Predictions of a model fitted to DFT for materials that may not exist

| formula | functional | remark | interlayer separation energy [J m⁻²] |
|---|---|---|---|
| bilayer NbTe₂Br₂ | ML-r2SCAN+rVV10 | this method failed a lab check | 0.239 |
| bilayer VCl3 | ML-r2SCAN+rVV10 | this method failed a lab check | 0.199 |
| bilayer Nb₂SiTe₄ | ML-r2SCAN+rVV10 | this method failed a lab check | 0.327 |
| bilayer GeTaS₄ | ML-r2SCAN+rVV10 | this method failed a lab check | 0.309 |
| bilayer CdAlCl4 | ML-r2SCAN+rVV10 | this method failed a lab check | 0.165 |
| bilayer TaMoS₄ | ML-r2SCAN+rVV10 | this method failed a lab check | 0.376 |
| bilayer FeCoTe₄ | ML-r2SCAN+rVV10 | this method failed a lab check | 0.566 |
| bilayer TeSe | ML-r2SCAN+rVV10 | this method failed a lab check | 0.351 |
| bilayer Ta2Se3 | ML-r2SCAN+rVV10 | this method failed a lab check | 0.356 |
| bilayer PdSeS | ML-r2SCAN+rVV10 | this method failed a lab check | 0.413 |
| bilayer Nb3SiTe6 | ML-r2SCAN+rVV10 | this method failed a lab check | 0.360 |
| bilayer TaAsS₄ | ML-r2SCAN+rVV10 | this method failed a lab check | 0.276 |
| bilayer AlNiTe4 | ML-r2SCAN+rVV10 | this method failed a lab check | 0.379 |
| bilayer AlGaS₃ | ML-r2SCAN+rVV10 | this method failed a lab check | 0.271 |
| bilayer CaHBr | ML-r2SCAN+rVV10 | this method failed a lab check | 0.278 |
| bilayer ScAsS₃ | ML-r2SCAN+rVV10 | this method failed a lab check | 0.267 |